Machine-learning estimates for known or invented materials (not simulated directly)

formula & space group & system & theory & remark & result \\
\hline
AsO & Pm-3m, no. 221 & - & ML-DFT (r2SCAN) & - & average linear thermal expansivity at room temperature 19.4 ppm/K \\
(0001)-oriented Sr$_7$V(BO$_3$)$_6$ surface & R-3, no. 148 & from the bulk band edges & ML-hybrid DFT (HSE06) & - & IP 5.55 eV \\
hexagonal Ti(10-11) on rhombohedral InF$_3$(0001) & - & - & ML-r²SCAN+rVV10 with HSE06 band edges & this method failed a lab check & Φ$_{Bn}$ 0.10 eV \\
film of delafossite PtCoO$_2$(0001) on CuAu-I-type MnPt(110) & - & - & ML-r²SCAN+rVV10 & this method failed a lab check & separation work 5.47 J/m^2 \\
6H-SiC(0001) with a ScNi$_2$Ga overlayer & - & - & ML-DFT (r2SCAN) & - & interfacial energy γ 1.16 J/m^2 \\
SiC(11−20) (4H type) with a Pd(001) overlayer & - & - & ML-r²SCAN+rVV10 with HSE06 band edges & - & Φ$_{Bn}$ 1.81 eV \\
Mg$_{14}$Si$_7$Pt$_7$WN$_{30}$ & P-1, no. 2 & - & ML-hybrid DFT (HSE06) & - & predicted VBM–CBM gap 1.70 eV \\
NaCrTe$_2$ & P-3m1, no. 164 & - & ML-DFT (r2SCAN) & - & valence-band hole effective mass 0.76 m_e \\
Zn3Hg3Ge2CS12 & I-4 & - & ML-DFT (r2SCAN) & - & predicted VBM–CBM gap 1.61 eV \\
β-Ga$_2$O$_3$(100) with a ScAs overlayer & - & - & ML-DFT (r2SCAN) & - & interfacial energy γ -2.38 J/m^2 \\
Ba$_5$SbAu$_4$ & I4/mmm, no. 139 & - & ML-r²SCAN+rVV10 & - & ω$_p$ 3.29 eV \\
Si-terminated W5Si3-type W$_5$Si$_3$(110) with a Pt(111) overlayer & - & - & ML-r²SCAN+rVV10 & this method failed a lab check & ideal work of separation (W$_{sep}$) 4.19 J/m^2 \\
GdWO4Br & P-1 & - & ML-r²SCAN, quasi-harmonic to first order & - & α$_V$/3 at room temperature (r2SCAN) 10.0 ppm/K \\
(0001)-oriented KTlSnF$_6$ surface & P-31c, no. 163 & - & ML-DFT (r2SCAN) & - & E$_{surf}$ 0.10 J/m^2 \\
Al$_{0.4375}$Ga$_{0.5625}$As$_{0.375}$P$_{0.625}$/AlP, strained to Ge (001) & - & - & ML-HSE06 with spin–orbit coupling & this method failed a lab check & valence band lineup (Al$_{0.4375}$Ga$_{0.5625}$As$_{0.375}$P$_{0.625}$ measured from AlP) 0.47 eV \\
amorphous Ti83Y17 oxide & - & - & ML-DFT (r2SCAN) & a learned potential made the glass & static relative permittivity 29.5 \\
Sc2AlIn2SiRuC & P4/mmm & - & ML-DFT (r2SCAN) & - & predicted VBM–CBM gap 0.00 eV \\
BaZnSnSe$_4$ & Ama2, no. 40 & - & ML-DFT (r2SCAN) & - & Tr(κ$_L$)/3 of the isotopically pure material at room temperature (BTE, r2SCAN functional) 1.61 W/(m·K) \\
Li$_2$Mn(SO$_4$)$_2$·2H$_2$O & P-1, no. 2 & - & ML-r²SCAN+U & - & valence-band hole effective mass 15.9 m_e \\
La$_2$Sn$_2$Te$_6$Rh$_5$ & Cm, no. 8 & - & ML-r²SCAN+rVV10 & - & modulus of elasticity in shear 36.0 GPa \\
HfSc gate electrode on amorphous ZrO$_2$ & - & - & ML-DFT (r2SCAN) & a learned potential made the glass; this method failed a lab check & effective work function 3.63 eV \\
Sr$_3$GeO$_5$ & P4/ncc, no. 130 & substitutional nitrogen on the oxygen site (N$_\text{O}$) & ML-r²SCAN with HSE06 band edges & further charges may be stable & (0/-1) thermodynamic transition level above the valence band edge 1.48 eV \\
R-3 ZnPtF6(01-12) on R-3m SrCN2(11-20) & - & - & ML-r²SCAN+rVV10 with HSE06 band edges & - & valence band lineup (ZnPtF$_6$ measured from SrCN$_2$) -2.84 eV \\
Fe$_{47}$Co$_{24}$Ta$_5$P$_{24}$ amorphous alloy & - & - & ML-DFT (r2SCAN) & a learned potential made the glass & formation energy E$_f$ -0.18 eV/atom \\
SiGe(110) with a PdCu$_3$ overlayer & - & - & ML-DFT (r2SCAN) & - & interfacial energy γ 0.25 J/m^2 \\
ScAlCO & P63mc & Br on O's site & ML-r²SCAN with HSE06 band edges & further charges may be stable & (+1/0) thermodynamic transition level above the valence band edge 2.16 eV \\
SrZn$_2$PtIO$_7$ & P-3m1, no. 164 & - & ML-DFT (r2SCAN) & - & modulus of elasticity in shear 36.0 GPa \\
Ba$_2$RhPtIn$_6$ & Immm, no. 71 & - & ML-DFT (r2SCAN) & - & bulk modulus B 56 GPa \\
CsNaMg$_2$P$_2$ & I4/mmm, no. 139 & magnesium antisite on the sodium site (Mg$_\text{Na}$), under the most favorable growth conditions for the defect & ML-r²SCAN+rVV10 with HSE06 band edges & further charges may be stable & defect formation energy at mid-gap -0.11 eV \\
Pnma PrScO3(101) on P4mm BaTiO3(110) & - & - & ML-r²SCAN+rVV10 with HSE06 band edges & 4f levels left out & valence band lineup (PrScO$_3$ measured from BaTiO$_3$) 0.04 eV \\
CaCu7Si3 & P4/nmm & - & ML-DFT (r2SCAN) & - & bulk modulus B 123 GPa \\
a-Si$_{0.81}$Sn$_{0.19}$O$_{0.959}$N$_{0.694}$ & - & - & ML-r²SCAN+rVV10 & a learned potential made the glass & elastic modulus (E) 130 GPa \\